A fitted model's guesses for possibly hypothetical materials (not first-principles results).

Formula & Space group & Method & Result \\
\hline
AlMn$_4$V$_3$ & Pmmm, no. 47 & ML-r2SCAN meta-GGA & E$_{form}$ -0.27 eV/atom \\
Cu$_3$PdZn$_2$ (01$\bar{1}$2) & R$\bar{3}$m, no. 166 & ML-r2SCAN meta-GGA & work function Φ 4.44 eV \\
NiZr$_2$N & P6$_3$/mmc, no. 194 & ML-HSE06 hybrid DFT & estimated E$_g$ 0.00 eV \\
Fe$_{10}$ScZn & Pmmm, no. 47 & ML-r2SCAN meta-GGA & E$_{form}$ 0.04 eV/atom \\